Estimates for ideal, clean interfaces

{"formula": "VTc (111)/cubic ZnS (110) stack", "xc": "ML-r2SCAN+rVV10", "remark": "this method failed a lab check: work of separation", "work of separation [J/m²]": 2.4}
{"formula": "Cu (111) deposited on MoSi2 (101)", "xc": "ML-r2SCAN+rVV10", "remark": "this method has passed no lab check, and failed one on pairs that react", "work of separation [J/m²]": 3.5}
{"formula": "BaMoO4 (001)/SiGe (110) stack", "xc": "ML-r2SCAN+rVV10", "work of separation [J/m²]": 0.9}
{"formula": "Pm-3m CuAu3(110) on P63/mmc TlInS2(10-12)", "xc": "ML-r2SCAN+rVV10", "remark": "this method failed a lab check: work of separation", "work of separation [J/m²]": 1.3}
{"formula": "I41/amd WB(001) on I-42d SiO2(001)", "xc": "ML-r2SCAN+rVV10", "remark": "this method failed a lab check: work of separation", "work of separation [J/m²]": 1.6}
{"formula": "Rb2PtCl6 (111)/SrIn2P2 (0001) stack", "xc": "ML-r2SCAN+rVV10", "work of separation [J/m²]": 0.7}
{"formula": "ZrN (100)/SrMg2As2 (0001) stack", "xc": "ML-r2SCAN+rVV10", "remark": "this method failed a lab check: work of separation", "work of separation [J/m²]": 1}
{"formula": "Cu (100)/CoGe (001) stack", "xc": "ML-r2SCAN+rVV10", "work of separation [J/m²]": 3.1}
{"formula": "V3B4 (110)/YSb (100) stack", "xc": "ML-r2SCAN+rVV10", "work of separation [J/m²]": 2.3}
{"formula": "Pnnm InS(100) on Amm2 BaTiO3(100)", "xc": "ML-r2SCAN+rVV10", "work of separation [J/m²]": 0.6}
{"formula": "P6322 Ni3N(11-21) on P63/mmc Re(0001)", "xc": "ML-r2SCAN+rVV10", "work of separation [J/m²]": 4.8}
{"formula": "Sn (110)/Rh2S3 (010) stack", "xc": "ML-r2SCAN+rVV10", "remark": "this method failed a lab check: work of separation", "work of separation [J/m²]": 1.5}
{"formula": "Ir (111) deposited on B-ended MoB2 (0001)", "xc": "ML-r2SCAN+rVV10", "remark": "this method has passed no lab check, and failed one on pairs that react", "work of separation [J/m²]": 4.1}
{"formula": "In (110)/LiGa (100) stack", "xc": "ML-r2SCAN+rVV10", "work of separation [J/m²]": 1.2}
{"formula": "Cc Cu2GeS3(010) on Cmc21 BaMgF4(010)", "xc": "ML-r2SCAN+rVV10", "work of separation [J/m²]": 0.3}
{"formula": "Cmcm YGe(001) on P63/mmc SrIn2P2(0001)", "xc": "ML-r2SCAN+rVV10", "remark": "this method failed a lab check: work of separation", "work of separation [J/m²]": 1.6}
{"formula": "Y2C (0001)/Hf2Si (101) stack", "xc": "ML-r2SCAN+rVV10", "work of separation [J/m²]": 2.4}
{"formula": "FeS2 (100)/Cu2CdSnS4 (001) stack", "xc": "ML-r2SCAN+rVV10", "work of separation [J/m²]": 0.8}
{"formula": "tetragonal GeO2 (110)/SrH2 (011) stack", "xc": "ML-r2SCAN+rVV10", "work of separation [J/m²]": 1.7}
{"formula": "Nb3Pt (100)/TaON (100) stack", "xc": "ML-r2SCAN+rVV10", "remark": "this method failed a lab check: work of separation", "work of separation [J/m²]": 3.3}
{"formula": "Ni (111)/In (001) stack", "xc": "ML-r2SCAN+rVV10", "work of separation [J/m²]": 2.5}
{"formula": "Li (111)/CaMg2Bi2 (0001) stack", "xc": "ML-r2SCAN+rVV10", "remark": "this method failed a lab check: work of separation", "work of separation [J/m²]": 1.2}
{"formula": "P63/mmc Ti(10-10) on R-3m NiCl2(0001)", "xc": "ML-r2SCAN+rVV10", "remark": "this method failed a lab check: work of separation", "work of separation [J/m²]": 0.5}
{"formula": "Mg2Sn (110)/trigonal SiO2 (10-11) stack", "xc": "ML-r2SCAN+rVV10", "work of separation [J/m²]": 2.2}
{"formula": "BaPd (010)/CoSi2 (110) stack", "xc": "ML-r2SCAN+rVV10", "work of separation [J/m²]": 1.6}
{"formula": "Fddd TiGe2(111) on R32 Ni3S2(10-11)", "xc": "ML-r2SCAN+rVV10", "work of separation [J/m²]": 1.3}
{"formula": "Cmce Ga(001) on Pm-3m NbIr3(100)", "xc": "ML-r2SCAN+rVV10", "work of separation [J/m²]": 4.6}
{"formula": "cubic ZrO2 (111)/LaAsTe (101) stack", "xc": "ML-r2SCAN+rVV10", "work of separation [J/m²]": 0.6}
{"formula": "Cu (111)/Ca2AsI (10-14) stack", "xc": "ML-r2SCAN+rVV10", "remark": "this method failed a lab check: work of separation", "work of separation [J/m²]": 1.2}
{"formula": "Mo3Si (100)/MgIn2S4 (100) stack", "xc": "ML-r2SCAN+rVV10", "remark": "this method failed a lab check: work of separation", "work of separation [J/m²]": 2.1}
{"formula": "Ni (001) deposited on CaMoO4 (001)", "xc": "ML-r2SCAN+rVV10", "remark": "this method failed a lab check: a work of adhesion's change between two substrates", "work of separation [J/m²]": 1.3}
{"formula": "RuB2 (100)/Zr5Al3C (10-11) stack", "xc": "ML-r2SCAN+rVV10", "work of separation [J/m²]": 4.2}